Output of a DFT surrogate (not simulated directly).

When Fe2InC (P6_3/mmc) is calculated with ML-GGA-PBEsol, the resistivity ρ at 300 K is 40.6 μΩ cm.
When PdLaSi4 (I-4m2) is calculated with ML-r²SCAN, the resistivity ρ at 300 K is 27.0 μΩ cm.
When PdPtCu4 (Cmcm) is calculated with ML-PBEsol + SOC, the resistivity ρ at 300 K is 5.0 μΩ cm.
We ran ML-GGA-PBEsol on V5NiRu6 (Immm) and found that its resistivity ρ at 300 K is 57 μΩ cm.
We ran ML-r²SCAN on Y2Co2Ir3Pt3 (Cm) and found that its resistivity ρ at 300 K is 60 μΩ cm.
We ran ML-r²SCAN on TiNi8 (I4/mmm) and found that its resistivity ρ at 300 K is 7.8 μΩ cm.
We ran ML-PBEsol + SOC on Y16Ge6TeSe7S2 (P3m1) and found that its resistivity ρ at 300 K is 39.9 μΩ cm.
We ran ML-r²SCAN on CaPtAu3 (Cmcm) and found that its resistivity ρ at 300 K is 17.1 μΩ cm.
We ran ML-r²SCAN on Ca7Hf3Zr7Se18 (R3m) and found that its resistivity ρ at 300 K is 92 μΩ cm.
We ran ML-GGA-PBEsol on HfCo4B4 (P42/n) and found that its resistivity ρ at 300 K is 72 μΩ cm.
When LiSn2Bi3Pd2Au3 (Cmc2_1) is calculated with ML-r²SCAN, the resistivity ρ at 300 K is 50 μΩ cm.
When Ba3CrIn6As7 (P21/m) is calculated with ML-r²SCAN, the resistivity ρ at 300 K is 149 μΩ cm.
We ran ML-PBEsol + SOC on WRh3 (P2/m) and found that its resistivity ρ at 300 K is 17.9 μΩ cm.
When Mg2Ga2O3 (Pm) is calculated with ML-r²SCAN, the resistivity ρ at 300 K is 19.6 μΩ cm.
We ran ML-r²SCAN on Ga8C (Fmm2) and found that its resistivity ρ at 300 K is 24.0 μΩ cm.
We ran ML-GGA-PBEsol on NdGa2In (Pmma) and found that its resistivity ρ at 300 K is 29.3 μΩ cm.
When HfZrNb4 (F-43m) is calculated with ML-r²SCAN, the resistivity ρ at 300 K is 87 μΩ cm.
We ran ML-GGA-PBEsol on Mn4Pt5 (I4/mmm) and found that its resistivity ρ at 300 K is 19.7 μΩ cm.
We ran ML-GGA-PBEsol on TiZr2B2N2 (R-3m) and found that its resistivity ρ at 300 K is 13.1 μΩ cm.
When V7Ni (Im-3m) is calculated with ML-GGA-PBEsol, the resistivity ρ at 300 K is 23.5 μΩ cm.
We ran ML-r²SCAN on Ta3Ir (Pm-3n) and found that its resistivity ρ at 300 K is 22.6 μΩ cm.
We ran ML-r²SCAN on Y3GaTe2 (Immm) and found that its resistivity ρ at 300 K is 35.0 μΩ cm.
We ran ML-r²SCAN on Zr3Co4Ge4 (Immm) and found that its resistivity ρ at 300 K is 76 μΩ cm.
When SrPd2Ag (P6_3/mmc) is calculated with ML-r²SCAN, the resistivity ρ at 300 K is 8.7 μΩ cm.